{"formula": "Ba2Hg(BO3)2", "sg": "R-3m, #166", "xc": "ML-r2SCAN", "reflectivity below the band gap": 0.09}
{"formula": "AgBe2AlS4", "sg": "I-42m, #121", "xc": "ML-HSE06", "reflectivity below the band gap": 0.15}
{"formula": "K5MnO4", "sg": "Pmn2_1, #31", "xc": "ML-HSE06", "reflectivity below the band gap": 0.066}
{"formula": "Y2W3O12", "sg": "C2/c, #15", "xc": "ML-r2SCAN", "reflectivity below the band gap": 0.10}
{"formula": "ScTeI7", "sg": "P21/c", "xc": "ML-r2SCAN", "reflectivity below the band gap": 0.18}
{"formula": "Sm3MgAlS7", "sg": "P6_3, #173", "xc": "ML-r2SCAN and HSE06", "reflectivity below the band gap": 0.17}
{"formula": "VON", "sg": "P-1, #2", "xc": "ML-r2SCAN+U+rVV10 and HSE06", "reflectivity below the band gap": 0.25}
{"formula": "GdYO3", "sg": "Pnma, #62", "xc": "ML-r2SCAN and HSE06", "reflectivity below the band gap": 0.11}